Throughout this document, values are a machine-learned model's estimates of what the named functional would produce, not calculations or measurements. Some random noise has been added.

The ML-predicted r2SCAN interface segregation energy (lowest-energy interface site minus semiconductor bulk site) for the Nb_i defect at the buried interface of PdTe (relaxed from COD 1538227)-covered Si(111) (remark: an idealized interface) is -2.15 eV.
Q: What is the ML-predicted r2SCAN dopant segregation energy for one vanadium atom in an interstitial position placed at the Zr5Te4-on-Si(110) interface (remark: an idealized interface)? A: -3.3 eV.
The table lists the ML-predicted r2SCAN interfacial segregation energy for the TiPt8/Ge(001) interface with Ni at an interstitial site (remark: an idealized interface) as about -2.0 eV.
The predicted interface segregation energy (referenced to the dopant inside the semiconductor, negative if the best interface site attracts it) for an extra Mn atom between lattice sites where ZrMo2 (relaxed from COD 1522745) meets Si(111) (remark: an idealized interface), using ML-predicted r2SCAN, is about -2.80 eV.
We report the ML-predicted r2SCAN bulk-to-interface transfer energy (dopant energy at the best interface site minus that in the semiconductor) for an interface between Zr2Cu (relaxed from COD 1524981) and Si(111) containing a single Nb interstitial (remark: an idealized interface) as -1.7 eV.
For the Mo interstitial at the interface of SiGe(001) with an overlayer of Nb5Si3 (relaxed from COD 1528784) (remark: an idealized interface), we find the ML-predicted r2SCAN interfacial segregation energy (energy at the preferred interface site, taking the semiconductor interior as zero) to be about -2.56 eV.
ML-predicted r2SCAN predicts the segregation energy (negative when the best interface site is more stable than a site inside the semiconductor) for interstitial Ag at the interface that Si(001) forms with Ba (bcc) (remark: an idealized interface) to be -3.6 eV.
ML-predicted r2SCAN | an interface between WC and Si(001) containing B on the Si sublattice (remark: an idealized interface) | interfacial segregation energy | about -1.45 eV
In the case of one Bi atom in place of a host Si atom in the interfacial region of amorphous Sc0.9Al0.1O1.5/Si(001) (remark: an idealized interface; a learned potential made the glass), the segregation energy per dopant atom from ML-predicted r2SCAN is 0.0 eV.
The ML-predicted r2SCAN result for the dopant segregation energy of a single Cu interstitial at the plane of contact between Er5Si3 (Mn5Si3 type) and Si(111) (remark: an idealized interface) is about -2.4 eV.
If ML-predicted r2SCAN is used for the Ni_i defect placed at the VN-on-Si(110) interface (remark: an idealized interface), the resulting energy of segregation (dopant at the optimal interface site minus dopant in the semiconductor) is -0.4 eV.
The segregation energy (negative when the best interface site is more stable than a site inside the semiconductor) for an extra Au atom between lattice sites at the Sr5Ge3/SiGe(001) interface (remark: an idealized interface), according to ML-predicted r2SCAN, is about -3.2 eV.
The energy of segregation (dopant at the optimal interface site minus dopant in the semiconductor) obtained with ML-predicted r2SCAN for BaSi (relaxed from COD 2311051) on Si(001) with an interstitial Al atom at the interface (remark: an idealized interface) is -2.2 eV.
This section concerns a substitutional In atom at the buried interface of Rh2Si-covered Si(111) (remark: an idealized interface), whose segregation energy (final minus initial energy as the dopant leaves the semiconductor interior for the best interface site) in ML-predicted r2SCAN is -1.4 eV.
Going by ML-predicted r2SCAN, the interfacial segregation energy (energy at the preferred interface site, taking the semiconductor interior as zero) for a single Na interstitial at an interface site in the Er/Si(111) stack (remark: an idealized interface) should be -1.52 eV.
